Estimates, from a fitted model

Columns: ML-estimated band gap [electron volts]; ML-estimated volume per atom [Å³]
SrMgGeSe4: 2.41, 27.0
Li1.9Cs0.1ZnSnS4: 2.86, 21.7
K<sub>2</sub>La<sub>2</sub>Ge<sub>3</sub>I<sub>8</sub>: 2.14, 39.3
Ag<sub>4</sub>Hg<sub>3</sub>Sb<sub>2</sub>As<sub>8</sub>S<sub>20</sub>: 1.72, 22.4
BaZr<sub>4</sub>Zn<sub>3</sub>O<sub>12</sub>: 4.55, 12.41
Ce0.25Sm0.75O1.9: 2.97, 14.19
In<sub>0.9</sub>Al<sub>0.1</sub>CuGeSe<sub>4</sub>: 1.50, 24.6
Ga<sub>0.64</sub>Cu<sub>0.68</sub>Sn<sub>0.014</sub>Ge<sub>0.336</sub>S<sub>2</sub>: 2.22, 19.68
BaAl<sub>2</sub>SiS<sub>6</sub>: 4.05, 22.7
Hf<sub>0.06</sub>Se<sub>2</sub>Ti<sub>0.94</sub>: 0.07, 21.9
NaCr<sub>0.1</sub>Rh<sub>0.9</sub>O<sub>2</sub>: 1.62, 10.75
Eu3Cu2Ge2Se8: 1.86, 25.0
Bi1.1Sb0.9Te3: 0.15, 32.8
B<sub>3</sub>NaP<sub>2</sub>Se<sub>10</sub>: 2.52, 23.9
Cu<sub>6</sub>OSe<sub>5</sub>Br: 1.09, 18.91
Fe<sub>0.92</sub>In<sub>0.08</sub>Cl<sub>3</sub>: 2.21, 23.9